1. Y6Zr2Fe2Sb5 (R3m, #160): ML-r²SCAN modulus of elasticity in shear 44.6 GPa
2. HfZr2TiPt4 (Pmm2): ML-r²SCAN modulus of elasticity in shear 55 GPa
3. KLuIn4Ni2 (P4/m, #83): ML-r2SCAN+rVV10 modulus of elasticity in shear 26.3 GPa
4. C12H20Nb12Rb2MnO18 (P-1, #2): ML-r2SCAN+rVV10 modulus of elasticity in shear 22.8 GPa
5. CaAgSF (Pcca, #54): ML-r2SCAN+rVV10 modulus of elasticity in shear 28.5 GPa
6. Ba2Hf4Zn3N3 (R3m, #160): ML-r²SCAN modulus of elasticity in shear 52 GPa
7. Sc2BC2 (I4/mmm): ML-PBEsol modulus of elasticity in shear 69 GPa
8. Cu2CdTiTe4 (R3): ML-r²SCAN modulus of elasticity in shear 15.9 GPa
9. Ca2Sc8In2Si2O3 (C2/m, #12): ML-r²SCAN modulus of elasticity in shear 53 GPa
10. Li2UV2S7 (P-1): ML-r²SCAN modulus of elasticity in shear 23.8 GPa
11. Y8Pt2Sn (C2/m, #12): ML-r²SCAN modulus of elasticity in shear 24.6 GPa
12. TmCuGa (P63/mmc): ML-r²SCAN modulus of elasticity in shear 51 GPa
13. CoSO4·H2O (C2/c, #15): ML-r²SCAN modulus of elasticity in shear 29.4 GPa
14. GdZn7Ca12O31F (Cm, #8): ML-r2SCAN+U modulus of elasticity in shear 41.4 GPa
15. Mn10Zn5Te18 (Pna2_1, #33): ML-PBEsol modulus of elasticity in shear 12.9 GPa
16. Ti2Fe4Sn3Rh3 (Immm, #71): ML-PBEsol modulus of elasticity in shear 79 GPa
17. TlCaF3 (R3m): ML-r²SCAN modulus of elasticity in shear 20.4 GPa
18. TiTa4N5 (R-3m, #166): ML-r²SCAN modulus of elasticity in shear 194 GPa
19. CaBa2S3 (Immm, #71): ML-r2SCAN+rVV10 modulus of elasticity in shear 29.3 GPa
20. LaTi4Ru5 (P4/mmm, #123): ML-r²SCAN modulus of elasticity in shear 80 GPa
21. ThCo2Ni3 (P6/mmm, #191): ML-r²SCAN modulus of elasticity in shear 64 GPa
22. TaNi14Zn (P4/mmm, #123): ML-r²SCAN modulus of elasticity in shear 91 GPa
23. BNH3F3 (Pbca, #61): ML-r2SCAN+rVV10 modulus of elasticity in shear 10.1 GPa
24. YSnAuZn (R3m, #160): ML-r²SCAN modulus of elasticity in shear 29.7 GPa
25. CaFe3 (R-3m, #166): ML-r²SCAN modulus of elasticity in shear 41.1 GPa
26. La9Mg6Ta4Ga2Rh12 (P1, #1): ML-r²SCAN modulus of elasticity in shear 28.3 GPa
27. TiSbTe4 (P1, #1): ML-r2SCAN+rVV10 modulus of elasticity in shear 14.5 GPa
28. SrMnNi4WO11 (P2/c): ML-r2SCAN+U modulus of elasticity in shear 65 GPa
29. TaNi3Se4 (P-43m, #215): ML-r²SCAN modulus of elasticity in shear 20.5 GPa
30. PtGa5 (P2_1/m, #11): ML-r²SCAN modulus of elasticity in shear 36.7 GPa
31. Nd32Mg3In21Ru8 (Pmc2_1, #26): ML-r²SCAN modulus of elasticity in shear 29.0 GPa
32. Mn2Ni9Sb (P4/mmm, #123): ML-r²SCAN modulus of elasticity in shear 92 GPa